Machine-learning estimates for possibly hypothetical materials (not calculations)

Compound, Symmetry, System, Theory, Remark, Result
BaAgGaSn2, Pmm2, (132) surface, ML-RPBE, -, E_ads(N) from RPBE 0.74 eV
CoGa₃/Si (001) stack, -, -, ML-r²SCAN with HSE06 band edges, this method failed a lab check, barrier height ΦBn 0.50 eV
YSbO4, C2/c, -, ML-r2SCAN, -, K0 159 GPa
Tc₂Si, Pnma, -, ML-r2SCAN, -, formation enthalpy -0.34 eV/atom
film of AgMg (110) on ZrSiO₄ (101), -, -, ML-r²SCAN+rVV10 with HSE06 band edges, -, barrier height ΦBn 1.87 eV
V3Sb3Te4Se8, C2/m, -, ML-r²SCAN+rVV10, -, formation enthalpy -0.45 eV/atom
lithium gallium ditelluride, I-42d, "lithium diffusing interstitially, ion charge: 1, path: the easiest", ML-r²SCAN+rVV10 on a learned potential's paths, -, activation barrier for hopping 0.29 eV
Eu2CdTe11Pb8, P-3, -, ML-HSE06, -, estimated Eg 0.73 eV
Cu2YSiS4, Pmn21, "Cu on Y's site, in the growth that favours it most", ML-r²SCAN with HSE06 band edges, further charges may be stable, defect formation enthalpy with the Fermi energy at midgap 0.49 eV
Ir₂SnS₆, C2/m, -, ML-HSE06, -, ε∞ 10.2
"Si₀.₅₃₁₂₅Ge₀.₄₀₆₂₅Sn₀.₀₆₂₅–InP heterointerface, (110) orientation, at the in-plane lattice constant of Ge", -, -, ML-HSE06 with spin–orbit coupling, this method failed a lab check, ΔEv (first layer relative to the second layer) 0.44 eV
Rb₇Na₁₄Li₈BiCl₃₂, Cmcm, -, ML-r²SCAN+rVV10, -, formation enthalpy -2.09 eV/atom
face-centered cubic Ag (100) deposited on scheelite-type SrZnF₄ (001), -, -, ML-r²SCAN+rVV10 with HSE06 band edges, this method failed a lab check, barrier height ΦBn 1.61 eV
SrCa2Zr6N9, C2/m, -, ML-r2SCAN, -, Drude plasma frequency calculated with r2SCAN 4.00 eV
Sr2PuNbO6, C2/m, -, ML-r2SCAN, -, total (electronic + ionic) dielectric constant 34.5
K-doped Pt at 600 K, -, -, ML-r2SCAN, -, free energy of solute segregation to grain boundaries -1.30 eV